Surrogate-model predictions for known or invented materials (not calculations).

With ML-RPBE, we obtain for MgSc7Cu2(001) (I4/mmm) an E_ads(S) from RPBE of -3.82 eV.

With ML-RPBE, we obtain for the (100) surface of TiSn3Sb5 (P4/m) an E_ads(H) from RPBE of 0.28 eV.

With ML-RPBE, we obtain for CrHf3(0001) (P63/mmc) an E_ads(S) from RPBE of -3.28 eV.

Calculations on AlTa4N3(20-21) (P63/mmc) with ML-RPBE yield an E_ads(O) from RPBE of -2.16 eV.

Calculations on Ti5Ga2Si(001) (I4/mcm) with ML-RPBE yield an E_ads(H) from RPBE of -0.84 eV.

Calculations on La3Cu2Ni2(001) (P4/nmm) with ML-RPBE yield an E_ads(H) from RPBE of -0.46 eV.

Calculations on La3NiInS7(11-20) (P63) with an ML model of the study of adsorption in HSE06 (starting from r2SCAN's structures) yield a HSE06 adsorption energy of OH of 0.14 eV.

Calculations on Ag2BeSiSe4(001) (I-42m) with an ML model of the study of adsorption in HSE06+D4 (starting from r2SCAN+rVV10's structures) yield a S* adsorption energy ΔE_ads (hybrid DFT, HSE06+D4) of 0.82 eV.

With ML-RPBE, we obtain for CuIr2Pd2(010) (Cmmm) a RPBE adsorption energy of OH of 0.67 eV.

Calculations on Sr3MoO6(001) (P21/c) with ML-RPBE yield a RPBE adsorption energy of CO of -0.86 eV.

With ML-RPBE, we obtain for Nb3Te4(11-20) (P63/m) a RPBE adsorption energy of OH of -1.45 eV.

With an ML model of the study of adsorption in HSE06+D4 (starting from r2SCAN's structures), we obtain for LiCu3(021) (Cmmm) a COOH adsorption energy (HSE06+D4) of -1.55 eV.